Calculated results with some random noise added

- hexagonal La2O3 (space group P-3m1), Ge on La's site next to N on O's site: approximate HSE06 transition level for +3/+2 relative to the VBM 1.7 eV
- sinoite (Si2N2O), V_N vacancy: approximate HSE06 (remark: v_N(+3) can rearrange into a lower defect; v_N can rearrange into a lower defect) transition level for +3/+1 relative to the VBM 0.67 eV
- diamond cubic Si (space group Fd-3m), Si vacancy: approximate HSE06 transition level for +2/+1 relative to the VBM -0.1 eV
- alpha-Al2O3, extra H atom between lattice sites adjacent to substitutional Ti on the Al site: approximate HSE06 stabilization energy of the pair in Ti_Al(0) + H_i(+1) → Ti_Al–H_i(+1) -0.15 eV
- β-Si3N4, Mg-on-Si substitution and the Ti_Si substitutional defect side by side: approximate HSE06 binding energy associated with Mg_Si(-2) + Ti_Si(0) → Mg_Si–Ti_Si(-2) 0.48 eV
- diamond (C), nearest-neighbor pair of Sn substituting for C and B on the C site: approximate HSE06 neutral binding energy 1.77 eV
- Hf0.5Zr0.5O2 in hafnia's polar orthorhombic form, with Hf and Zr in alternate (001) planes, one Sc atom in place of a host Hf atom in the first coordination shell of Si occupying one Hf site: approximate HSE06 energy of the 0/-1 transition above the valence band top 1.33 eV
- cubic Y2O3, Ca replacing an Y atom: approximate HSE06 ε(0/-1) measured down from the conduction band edge 5.11 eV
- 4H-SiC, Ge_Si-V_Si pair: approximate HSE06 (remark: Ge_Si–v_Si(+1) can rearrange into a lower defect; Ge_Si–v_Si(0) can rearrange into a lower defect; Ge_Si–v_Si can rearrange into a lower defect; at or just beyond a band edge in HSE06) ε(+1/0) above the valence band maximum -0.02 eV
- rock-salt MgO, Ti_Mg substitutional defect with a single Al atom replacing Mg as its nearest neighbour: approximate HSE06 charge transition level (+2/+1) below the conduction band minimum 1.88 eV
- polar orthorhombic HfO2, substitutional La on the Hf sublattice diffusing with a Hf vacancy in the -5 charge state: approximate HSE06 (remark: The r2SCAN search in 96 sites also met a path whose top is at only about 2.7 eV) migration barrier (within the (0 1 0) plane) 2.86 eV
- bulk hexagonal BN, substitutional O on the N sublattice: approximate HSE06 location of ε(0/-1) above the valence band edge 5.7 eV